# Approximate values from a learned model for known or invented materials

Q: What does ML-DFT (r2SCAN) give for the Ca-Cu-In compound Ca2CuIn (Fmmm)?
A: The (ρλ)_max (worst transport axis) is 20.8 ×10⁻¹⁶ Ω m².

Task: estimate the ML-DFT (r2SCAN) result for zinc palladium niobium antimonide (Zn2Pd4NbSb3) (R-3m).
Answer: (ρλ)_max (worst transport axis) 36.1 ×10⁻¹⁶ Ω m²

Task: estimate the ML-DFT (r2SCAN) result for the Ni-Ru-Zn compound NiRuZn6 (Fmmm).
Answer: (ρλ)_max (worst transport axis) 18.6 ×10⁻¹⁶ Ω m²

Task: estimate the ML-DFT (r2SCAN) result for Al4V2Fe3Cu3 (Imm2).
Answer: (ρλ)_max (worst transport axis) 48.2 ×10⁻¹⁶ Ω m²

Q: What does ML-DFT (r2SCAN) give for the Zr-Mn-Al compound Zr5Mn4Al (P4/mmm)?
A: The (ρλ)_max (worst transport axis) is 69 ×10⁻¹⁶ Ω m².

Task: estimate the ML-DFT (r2SCAN) result for Ba1 Ga1 Mg1 Pd1 Rh1 (Amm2).
Answer: (ρλ)_max (worst transport axis) 30.1 ×10⁻¹⁶ Ω m²

Task: estimate the ML-DFT (r2SCAN) result for C1 S1 Ti3 (Cmcm).
Answer: (ρλ)_max (worst transport axis) 29.2 ×10⁻¹⁶ Ω m²

Task: estimate the ML-DFT (r2SCAN) result for the Fe-Rh compound Fe2Rh (Fmmm).
Answer: (ρλ)_max (worst transport axis) 14.2 ×10⁻¹⁶ Ω m²

Q: What does ML-DFT (r2SCAN) give for Ag5Au2Be5 (C2/m)?
A: The (ρλ)_max (worst transport axis) is 13.5 ×10⁻¹⁶ Ω m².

Task: estimate the ML-DFT (r2SCAN) result for magnesium platinum antimonide (Mg3Pt2Sb4) (C2/m).
Answer: (ρλ)_max (worst transport axis) 34.8 ×10⁻¹⁶ Ω m²

Task: estimate the ML-DFT (r2SCAN) result for the La-Ir-Al compound LaIrAl2 (R-3m).
Answer: (ρλ)_max (worst transport axis) 23.8 ×10⁻¹⁶ Ω m²

Q: What does ML-DFT (r2SCAN) give for the Ir-Zr-Ni compound Ir2ZrNi (P63/mmc)?
A: The (ρλ)_max (worst transport axis) is 15.5 ×10⁻¹⁶ Ω m².